Machine-learning estimates, not calculations

Within ML-predicted r2SCAN+rVV10, Cu(001) deposited on AlF3(10−10) (remark: this method failed a lab check: a work of adhesion's change between two substrates) is found to have a W_sep of 0.3 J/m2.

Within ML-predicted r2SCAN+rVV10, P-421c Pd4S(100) on P-62m Pt2Ge(10-10) is found to have a W_sep of 3.3 J/m2.